Neural-network predictions

crystal & symmetry & case & theory & remark & result \\
\hline
amorphous Ba56La26Sc18 oxide & - & - & ML-r2SCAN with HSE06's shift & a learned potential made the glass; this method failed a lab check & predicted optical band gap E$_{g}$ from the Tauc plot 4.22 eV \\
Ag$_{2}$Hf$_{3}$TeS$_{6}$ & Pm, No. 6 & Ag and Te on each other's sites, charge: 0 & ML-r2SCAN meta-GGA & - & E$_{f}$ (close antisite pair) 2.15 eV \\
mercury technetium chloride HgTcCl$_{6}$ & P$\bar{3}$1m, No. 162 & - & ML-r2SCAN+rVV10 & - & effective mass of electrons 6.7 m_0 \\
Zr$_{5}$GeIr & R3, No. 146 & - & ML-r2SCAN meta-GGA & - & bulk modulus B 124 GPa \\
a-Sn$_{12.7}$Ga$_{11.2}$In$_{9.2}$Zn$_{5.4}$O$_{61.5}$ & - & - & ML-r2SCAN+rVV10 & a learned potential made the glass & Young's modulus E 117 GPa \\
nickel palladium telluride NiPdTe & C2/m, No. 12 & (001) surface plane & an ML model of the study of adsorption in HSE06 (starting from r2SCAN+rVV10's structures) & - & HSE06-calculated hydrogen adsorption energy ΔE_H 0.15 eV \\
Al$_{0.9375}$Ga$_{0.0625}$P/In$_{0.5625}$Al$_{0.4375}$As$_{0.6875}$Sb$_{0.3125}$, (001) orientation, at the in-plane lattice constant of InP & - & - & ML-HSE06+SOC & this method failed a lab check & ΔE$_{c}$ (In$_{0.5625}$Al$_{0.4375}$As$_{0.6875}$Sb$_{0.3125}$ relative to Al$_{0.9375}$Ga$_{0.0625}$P) 0.30 eV \\
hafnium ruthenium gallium germanide Hf$_{3}$RuGa$_{3}$Ge$_{2}$ & P$\bar{6}$2m, No. 189 & - & ML-r2SCAN meta-GGA & - & ΔE$_{f}$ -0.53 eV atom⁻¹ \\
a-Zr$_{16}$Hf$_{13.1}$Ta$_{3.6}$O$_{67.3}$ & - & - & ML-r2SCAN+rVV10 & a learned potential made the glass & mass density 7.42 g cm⁻³ \\
cobalt germanide Co$_{3}$Ge$_{4}$ & R$\bar{3}$m, No. 166 & - & ML-DFT (PBEsol) & - & bulk modulus B 159 GPa \\
Al$_{0.5625}$Ga$_{0.4375}$As/Al$_{0.9375}$Ga$_{0.0625}$As, (001) orientation, at the in-plane lattice constant of GaAs & - & - & ML-HSE06+SOC & this method failed a lab check & ΔE$_{c}$ (Al$_{0.9375}$Ga$_{0.0625}$As relative to Al$_{0.5625}$Ga$_{0.4375}$As) -0.21 eV \\
Ba$_{3}$Sb gate electrode on Al$_{2}$O$_{3}$ & - & - & ML-r2SCAN meta-GGA & a learned potential made the glass & work of separation with slabs frozen at the interface geometry 2.23 J m⁻² \\
a-Si$_{16}$Sn$_{13.9}$Al$_{4.1}$O$_{66}$ & - & - & ML-r2SCAN with HSE06's shift & a learned potential made the glass; this method failed a lab check & predicted optical band gap E$_{g}$ from the Tauc plot 3.72 eV \\
Hf$_{15}$Si$_{6}$PtC$_{4}$(310) surface & P4/mbm, No. 127 & - & ML-r2SCAN+rVV10 & - & work function Φ 3.82 eV \\
IrGe2Zn3 & Cmmm & Ge and Ir on each other's sites, charge: 0 & ML-r2SCAN meta-GGA & - & E$_{f}$ (close antisite pair) 1.28 eV \\
TaZnCSb(01$\bar{1}$1) surface & P3m1, No. 156 & - & ML-r2SCAN meta-GGA & - & surface energy 0.63 J m⁻² \\